Estimates for ideal, clean interfaces

trigonal Sb2Te(0001) on cubic CuAu3(111) was studied in estimated r2SCAN+rVV10, where its work of separation equals 1.09 J/m².
Within estimated r2SCAN+rVV10, Pm-3m RuAl(100) on Pm-3m BaMoO3(110) is found to have a work of separation of 2.58 J/m².
cubic Mo(111) on hexagonal ZnS(0001)B was studied in estimated r2SCAN+rVV10 (remark: this method failed a lab check: work of separation), where its work of separation equals 2.34 J/m².
Within estimated r2SCAN+rVV10, cubic ThO2(110) on orthorhombic SrZrO3(001) is found to have a work of separation of 1.39 J/m².
Within estimated r2SCAN+rVV10, tetragonal TiAl3(101) on trigonal Ta2N(10-10) is found to have a work of separation of 4.13 J/m².
Within estimated r2SCAN+rVV10, Fd-3m NdMg2(111) on P42/nmc ZrO2(101) (remark: this method failed a lab check: work of separation) is found to have a work of separation of 1.48 J/m².
Within estimated r2SCAN+rVV10, P6/mmm YCu5(0001) on P63/mmc MgMoN2(0001) (remark: this method failed a lab check: work of separation) is found to have a work of separation of 2.06 J/m².
Within estimated r2SCAN+rVV10, the Ca(111)/Nb2C(0001) (anti-CdI2 type) interface (remark: this method has passed no lab check, and failed one on pairs that react) is found to have a work of separation of 2.25 J/m².
Within estimated r2SCAN+rVV10, tetragonal NbPd3(101) on orthorhombic TaB(111) is found to have a work of separation of 4.82 J/m².
Within estimated r2SCAN+rVV10, P6422 TaSi2(10-10) on R-3m Ba3Nb2O8(01-12) (remark: this method failed a lab check: work of separation) is found to have a work of separation of 1.28 J/m².
cubic VN(100) on InSe(0001) [P6_3/mmc] was studied in estimated r2SCAN+rVV10 (remark: this method failed a lab check: work of separation), where its work of separation equals 0.45 J/m².
Immm V3B4(001) on I41/amd WB(112) was studied in estimated r2SCAN+rVV10, where its work of separation equals 5.46 J/m².
Within estimated r2SCAN+rVV10, R-3c LaAlO3(11-20) on Fd-3m La2Hf2O7(110) is found to have a work of separation of 0.88 J/m².
the Cu3Au(111)/YF3(010) (β-YF3 type) interface was studied in estimated r2SCAN+rVV10 (remark: this method failed a lab check: a work of adhesion's change between two substrates), where its work of separation equals 0.38 J/m².
Within estimated r2SCAN+rVV10, P4/nmm LaOF(001) on Pnnm FeSe2(101) is found to have a work of separation of 1.08 J/m².
tetragonal V8N(110) on orthorhombic NiSi(111) was studied in estimated r2SCAN+rVV10, where its work of separation equals 4.84 J/m².
Within estimated r2SCAN+rVV10, trigonal Ta2C(01-11) on orthorhombic ScGe(010) is found to have a work of separation of 2.53 J/m².
the Mo(110)/RuO2(100) (rutile type) interface was studied in estimated r2SCAN+rVV10 (remark: this method has passed no lab check, and failed one on pairs that react), where its work of separation equals 4.25 J/m².
Within estimated r2SCAN+rVV10, cubic Li(110) on orthorhombic YGe(111) is found to have a work of separation of 1.35 J/m².
the Ta(110)/Pt-terminated PtCoO2(0001) (delafossite type) interface was studied in estimated r2SCAN+rVV10 (remark: this method has passed no lab check, and failed one on pairs that react), where its work of separation equals 7.09 J/m².
Within estimated r2SCAN+rVV10, cubic Ar(111) on cubic BN(110) is found to have a work of separation of 0.21 J/m².
Within estimated r2SCAN+rVV10, Mo(110) on Al2SiO5(101) (andalusite structure) (remark: this method failed a lab check: a work of adhesion's change between two substrates) is found to have a work of separation of 1.41 J/m².
trigonal HfTe2(0001) on cubic CaO(100) was studied in estimated r2SCAN+rVV10 (remark: this method failed a lab check: work of separation), where its work of separation equals 0.39 J/m².
orthorhombic Cu2GeTe3(101) on cubic LuRh2(100) was studied in estimated r2SCAN+rVV10, where its work of separation equals 2.92 J/m².